Estimated by a model fitted to DFT

[estimated r2SCAN+rVV10] P-4m2 AlInP2(100) [zincblende (110)] on Fm-3m Li2Te(111): work of separation = 0.5 J/m²
[estimated r2SCAN+rVV10] P4/mmm BaNb4O6(100) on an I4_1/amd Mo2N(001) substrate: work of separation = 4.7 J/m²